Machine-learning estimates, not calculations

compound  functional  remark  work of separation [J m-2]
β-Co (100)/face-centered cubic Pb (110)  estimated r2SCAN+rVV10  -  2.33
cubic FeRh (100)/tetragonal Sn (100)  estimated r2SCAN+rVV10  -  2.96
marcasite-type NiSb₂ (101)/face-centered cubic Pd (100)  estimated r2SCAN+rVV10  -  2.99
rhombohedral PdCoO₂ (011̄2)/cubic HoTl (110)  estimated r2SCAN+rVV10  -  3.02
I-4 Cu2ZnGeTe4(100) on Fm-3m MgO(100)  estimated r2SCAN+rVV10  -  0.21
Pm-3m ScAl3(110) on P63mc InN(11-20)  estimated r2SCAN+rVV10  this method failed a lab check: work of separation  2.44
cubic VN (100)/hexagonal CuScO₂ (112̄0)  estimated r2SCAN+rVV10  this method failed a lab check: work of separation  1.28
P6/mmm SrPd5(10-10) on Pca21 CoAsS(010)  estimated r2SCAN+rVV10  this method failed a lab check: work of separation  1.91
tetragonal MoO₂ (001)/cubic LaNi₂ (110)  estimated r2SCAN+rVV10  -  2.35
tetragonal Ni₃P (110)/cubic HfPdSn (100)  estimated r2SCAN+rVV10  this method failed a lab check: work of separation  2.5
hexagonal LaCu₂ (101̄1)/rhombohedral LaAlO₃ (011̄2)  estimated r2SCAN+rVV10  this method failed a lab check: work of separation  1.64
tetragonal MoO₂ (001)/orthorhombic Sr₂Ge (100)  estimated r2SCAN+rVV10  this method failed a lab check: work of separation  1.65
tetragonal Y₂BiO₂ (001)/cubic BaMoO₃ (100)  estimated r2SCAN+rVV10  -  2.39
hexagonal Cd (0001)/orthorhombic NiSi (001)  estimated r2SCAN+rVV10  -  1.55
A15 Cr₃Si (100)/orthorhombic Nb₂C (100)  estimated r2SCAN+rVV10  -  4.77
cubic Ba₃SnO (111)/trigonal TiTe₂ (0001)  estimated r2SCAN+rVV10  -  1.34
Ag (111) in contact with HfSi (210)  estimated r2SCAN+rVV10  this method has passed no lab check, and failed one on pairs that react  2.2
Cmcm ZrSi2(021) on Fm-3m NaCl(110)  estimated r2SCAN+rVV10  this method failed a lab check: work of separation  0.36
WC-type ZrTe (101̄0)/tetragonal Ir₃Si (101)  estimated r2SCAN+rVV10  -  1.71
tetragonal Cr₅B₃ (001)/rhombohedral RbLaO₂ (101̄4)  estimated r2SCAN+rVV10  this method failed a lab check: work of separation  1.2
cubic MgAu (111)/rhombohedral Y₂C (0001)  estimated r2SCAN+rVV10  -  2.42
fcc Cu (100)/cubic SnTe (100)  estimated r2SCAN+rVV10  this method failed a lab check: work of separation  1.55
B2 TbZn (110)/tetragonal Zr₂Ni (101)  estimated r2SCAN+rVV10  -  2.72
hexagonal C (0001)/monoclinic ZnAs₂ (100)  estimated r2SCAN+rVV10  this method failed a lab check: work of separation  0.26
body-centered cubic Ta (110)/tetragonal TaAs (103)  estimated r2SCAN+rVV10  -  3.85
orthorhombic CaBr₂ (010)/cubic antiperovskite Na₃OCl (100)  estimated r2SCAN+rVV10  -  0.96
NiAl (110) in contact with Re-ended ReB₂ (0001)  estimated r2SCAN+rVV10  this method has passed no lab check, and failed one on pairs that react  4.49
Cmcm YSi(001) on Cmcm NiB(010)  estimated r2SCAN+rVV10  -  2.24
hexagonal Ru₇B₃ (112̄0)/orthorhombic Pd₂B (010)  estimated r2SCAN+rVV10  -  4.24
simple cubic Po (100)/Cu3Au-type NbIr₃ (100)  estimated r2SCAN+rVV10  -  2.63
CoAl (110) in contact with Hf-ended SrHfO₃ (010)  estimated r2SCAN+rVV10  this method failed a lab check: a work of adhesion's change between two substrates  1.3
P63/mmc Ru(10-11) on P-3m1 Ta2C(01-11)  estimated r2SCAN+rVV10  -  5.03